Machine-learning estimates, not calculations

fcc Pb (100) with a cubic TmAu (111) overlayer
functional: ML-r²SCAN+rVV10
ideal work of separation: 1.78 J/m²

Pm-3n V3Si(100) on Fm-3m SrS(100)
functional: ML-r²SCAN+rVV10
remark: this method failed a lab check: work of separation
ideal work of separation: 1.03 J/m²

B2 TiTc (100) with a tetragonal Zr$_2$Si (211) overlayer
functional: ML-r²SCAN+rVV10
ideal work of separation: 5.07 J/m²

rhombohedral InF$_3$ (10-14) with a cubic InAs (110) overlayer
functional: ML-r²SCAN+rVV10
ideal work of separation: 0.99 J/m²

rock-salt CdO (100) with an orthorhombic SrCaGe (100) overlayer
functional: ML-r²SCAN+rVV10
ideal work of separation: 1.14 J/m²

P213 PtAl(111) on P-3m1 Nd2O2Se(0001)
functional: ML-r²SCAN+rVV10
remark: this method failed a lab check: work of separation
ideal work of separation: 1.77 J/m²

orthorhombic YF$_3$ (010) with an orthorhombic LaGaO$_3$ (100) overlayer
functional: ML-r²SCAN+rVV10
ideal work of separation: 1.33 J/m²

C2/c Ta6S(001) on Cmcm Pd3S(001)
functional: ML-r²SCAN+rVV10
ideal work of separation: 4.65 J/m²

PbFCl-type LaSF (101) with a monoclinic NdS$_2$ (100) overlayer
functional: ML-r²SCAN+rVV10
ideal work of separation: 1.38 J/m²

trirutile Bi$_2$MgO$_6$ (110) with a face-centered cubic Ni (110) overlayer
functional: ML-r²SCAN+rVV10
remark: this method failed a lab check: work of separation
ideal work of separation: 4.44 J/m²

cubic CaS (100) with an orthorhombic SrNbO$_3$ (101) overlayer
functional: ML-r²SCAN+rVV10
remark: this method failed a lab check: work of separation
ideal work of separation: 1.69 J/m²

X$_1$-La$_2$SiO$_5$ (10-1) with a rhombohedral BaGeF$_6$ (01-12) overlayer
functional: ML-r²SCAN+rVV10
ideal work of separation: 0.9 J/m²

tetragonal Ba$_2$Nb$_5$O$_9$ (001) with a hexagonal Tm (10-10) overlayer
functional: ML-r²SCAN+rVV10
ideal work of separation: 2.77 J/m²

Al (111) in contact with LaInO$_3$ (001)
functional: ML-r²SCAN+rVV10
remark: this method failed a lab check: a work of adhesion's change between two substrates
ideal work of separation: 1.73 J/m²

α-BaCu$_2$S$_2$ (101) with a trigonal ZrTe$_2$ (0001) overlayer
functional: ML-r²SCAN+rVV10
remark: this method failed a lab check: work of separation
ideal work of separation: 0.51 J/m²

rhombohedral CsICl$_2$ (10-11) with a tetragonal CuInSe$_2$ (101) overlayer
functional: ML-r²SCAN+rVV10
ideal work of separation: 0.63 J/m²

trigonal CaMg$_2$N$_2$ (0001) with a cubic YH$_2$ (111) overlayer
functional: ML-r²SCAN+rVV10
remark: this method failed a lab check: work of separation
ideal work of separation: 1.32 J/m²

Al$_3$Sc (111) in contact with LiF (001)
functional: ML-r²SCAN+rVV10
remark: this method failed a lab check: a work of adhesion's change between two substrates
ideal work of separation: 0.43 J/m²

Sc (0001) in contact with Ti-terminated Ti$_3$AlC$_2$ (0001)
functional: ML-r²SCAN+rVV10
remark: this method has passed no lab check, and failed one on pairs that react
ideal work of separation: 3.11 J/m²

monoclinic Sr$_2$Ru$_3$O$_{10}$ (10-1) with a cubic LaCd (110) overlayer
functional: ML-r²SCAN+rVV10
ideal work of separation: 4.75 J/m²

cubic CsAu (110) with a fcc Pt (100) overlayer
functional: ML-r²SCAN+rVV10
remark: this method failed a lab check: work of separation
ideal work of separation: 1.67 J/m²

tetragonal FePt (001) with a CsCl-type NdHg (111) overlayer
functional: ML-r²SCAN+rVV10
ideal work of separation: 3.33 J/m²

I4/mmm NbPd3(112) on Fm-3m YB12(110)
functional: ML-r²SCAN+rVV10
ideal work of separation: 3.94 J/m²

Fm-3m InTe(100) on Cmcm CaSO4(010)
functional: ML-r²SCAN+rVV10
remark: this method failed a lab check: work of separation
ideal work of separation: 0.25 J/m²

monoclinic Te$_2$O$_5$ (100) with an α-Ga (100) overlayer
functional: ML-r²SCAN+rVV10
remark: this method failed a lab check: work of separation
ideal work of separation: 2.36 J/m²

cubic SrPd$_2$ (100) with a cubic TmMg (100) overlayer
functional: ML-r²SCAN+rVV10
ideal work of separation: 2.93 J/m²

Pm-3m AuZn(110) on I-43m Pd16S7(110)
functional: ML-r²SCAN+rVV10
ideal work of separation: 2.67 J/m²

skutterudite IrAs$_3$ (100) with a fcc Au (100) overlayer
functional: ML-r²SCAN+rVV10
remark: this method failed a lab check: work of separation
ideal work of separation: 1.81 J/m²

tetragonal CoSn$_2$ (101) with a hexagonal Mg (10-11) overlayer
functional: ML-r²SCAN+rVV10
ideal work of separation: 1.47 J/m²

PbFCl-type LaSF (001) with an orthorhombic Sr$_3$Sn$_2$O$_7$ (100) overlayer
functional: ML-r²SCAN+rVV10
ideal work of separation: 0.9 J/m²

monoclinic Nb$_2$Se (100) with a C15 LuIr$_2$ (111) overlayer
functional: ML-r²SCAN+rVV10
ideal work of separation: 3.1 J/m²

cubic K$_2$O (111) with an orthorhombic TiGe$_2$ (010) overlayer
functional: ML-r²SCAN+rVV10
remark: this method failed a lab check: work of separation
ideal work of separation: 0.48 J/m²